These calculated values have been blurred a little, so none is exact

formula; space group; case; functional; remark; result
MgO; Fm-3m; interstitial Be atom in the +2 charge state, rock-salt; approximate HSE06; -; migration barrier (in all three dimensions) 2.24 eV
cubic GaSb; -; Ga on Sb's site; approximate HSE06; Ga_Sb(-1) may not be converged; transition level above valence band (-1/-2) 0.61 eV